* K3AgBi6Pt2O15 (space group C2/m): ML-r²SCAN + spin-orbit coupling r2SCAN gap with the coupling 1.47 eV
* Na4Ca3As4 (space group Immm): ML-r²SCAN + spin-orbit coupling r2SCAN gap with the coupling 0.25 eV